Surrogate-model predictions

formula; case; theory; remark; result
monoclinic hafnium(IV) oxide; nearest-neighbor As_{Hf}–Nᵢ pair; ML-HSE06; shallow levels aren't counted; Ec − ε(+3/+2) 4.04 eV
4H-carborundum; nearest-neighbor S_{Si}–Sc_{Si} pair; ML-estimated HSE06; shallow levels aren't counted; Ec − ε(+1/0) 0.83 eV